Surrogate-model predictions

Calculations on the Er (10-11) [P63/mmc]/La (111) [Fm-3m] interface with ML-r2SCAN+rVV10 yield a work of separation of 1.9 J/m².
Calculations on Cd(0001) on Si-ended V3Si(111) (A15 structure) with ML-r2SCAN+rVV10 (remark: this method has passed no lab check, and failed one on pairs that react) yield a work of separation of 1.8 J/m².
With ML-r2SCAN+rVV10, we obtain for the Be (0001)–ScN (001) interface (remark: this method failed its lab check) a work of separation of 1.4 J/m².
With ML-r2SCAN+rVV10, we obtain for the TiO (20-1) [C2/m]/PrOI (001) [P4/nmm] interface (remark: this method failed a lab check: work of separation) a work of separation of 0.5 J/m².
With ML-r2SCAN+rVV10, we obtain for the NaTmS2 (10-14) [R-3m]/La2TiO5 (100) [Pnma] interface a work of separation of 1.1 J/m².
With ML-r2SCAN+rVV10, we obtain for the Pd7Se4 (010) [P21212]/Pt (100) [Fm-3m] interface a work of separation of 2.8 J/m².
Calculations on the Ti2AlC (0001) [P63/mmc]/ZrSi (111) [Cmcm] interface with ML-r2SCAN+rVV10 yield a work of separation of 3.7 J/m².
Calculations on R-3m PdCoO2(0001) on Ibam SiSe2(100) with ML-r2SCAN+rVV10 (remark: this method failed a lab check: work of separation) yield a work of separation of 2 J/m².
With ML-r2SCAN+rVV10, we obtain for the Ni2Si (101) [Pnma]/Ni (111) [Fm-3m] interface a work of separation of 4.4 J/m².
With ML-r2SCAN+rVV10, we obtain for the Sn (100)–Mo2N (001) interface (remark: this method has passed no lab check, and failed one on pairs that react) a work of separation of 2.1 J/m².
Calculations on Pnma YScO3(001) on P-4m2 Si3Ge(112) [diamond structure (110)] with ML-r2SCAN+rVV10 yield a work of separation of 1.8 J/m².
With ML-r2SCAN+rVV10, we obtain for the PbO (100) [Pbcm]/TiO2 (110) [P42/mnm] interface a work of separation of 0.4 J/m².
With ML-r2SCAN+rVV10, we obtain for the LuMg (110) [Pm-3m]/YSi2 (10-11) [P6/mmm] interface a work of separation of 2.3 J/m².
With ML-r2SCAN+rVV10, we obtain for Cmcm YGe3(010) on Fm-3m VH2(111) a work of separation of 2 J/m².
Calculations on the Ta3S2 (010) [Aem2]/Si3N4 (10-10) [P63/m] interface with ML-r2SCAN+rVV10 (remark: this method failed a lab check: work of separation) yield a work of separation of 0.6 J/m².
Calculations on the Ni (111) [Fm-3m]/InGaSb2 (001) [P-4m2] [zincblende (100)] interface with ML-r2SCAN+rVV10 (remark: this method failed a lab check: work of separation) yield a work of separation of 2.2 J/m².
With ML-r2SCAN+rVV10, we obtain for the PdCu3 (100) [Pm-3m]/BaTiF6 (10-10) [R-3m] interface (remark: this method failed a lab check: work of separation) a work of separation of 0.4 J/m².
With ML-r2SCAN+rVV10, we obtain for the PdTe2 (0001) [P-3m1]/Cu (100) [Fm-3m] interface a work of separation of 1.8 J/m².
With ML-r2SCAN+rVV10, we obtain for the GeSe (001) [Pnma]/La2Zr2O7 (110) [Fd-3m] interface a work of separation of 0.6 J/m².
With ML-r2SCAN+rVV10, we obtain for the SiTe2 (0001) [P-3m1]/Ta5Si3 (211) [I4/mcm] interface a work of separation of 2.6 J/m².
With ML-r2SCAN+rVV10, we obtain for the TiAl (001) [P4/mmm]/Mg (0001) [P63/mmc] interface a work of separation of 2.7 J/m².
Calculations on the NiB (110) [Cmcm]/Sr4As2O (001) [I4/mmm] interface with ML-r2SCAN+rVV10 (remark: this method failed a lab check: work of separation) yield a work of separation of 1.4 J/m².
With ML-r2SCAN+rVV10, we obtain for the ZrN (100) [Fm-3m]/MgTe2 (100) [Pa-3] interface (remark: this method failed a lab check: work of separation) a work of separation of 0.9 J/m².
With ML-r2SCAN+rVV10, we obtain for the Mo (100) [Im-3m]/Mg2Sn (110) [Fm-3m] interface (remark: this method failed a lab check: work of separation) a work of separation of 2.8 J/m².